Estimates, from a fitted model

For each compound: ML-estimated bulk modulus [GPa]; ML-estimated Debye temperature [K]
Mn2TlCl5 is 22.8 179
CeAl5Co3 is 122 460
SnBr3.95Cl0.05 is 7.3 103
Ba0.4Cd0.6F2 is 63 285
Lu3Bi3SO12 is 102 294
AgIn(SnO3)2 is 150 390
InSe6 is 17.2 158
La2Al4O9 is 149 571